rhombohedral AlGaO3 in R32, Mg_Ga / ML-r2SCAN with HSE06 band edges (remark: further charges may be stable) / transition level above valence band (0/-1) 1.28 eV
tetragonal AgAlCd2Te4 in I-42m, Ag_Cd, in the growth that favours it most / ML-r2SCAN+rVV10 with HSE06 band edges (remark: further charges may be stable) / formation energy with Fermi level in mid gap 0.06 eV